Surrogate-model predictions

ML-predicted HSE06 run on Si2N2O (Cmc21), Sc occupying one Si site immediately neighbouring Nb on the Si sublattice finished: binding energy of the pair in charge state 0 = 0.97 eV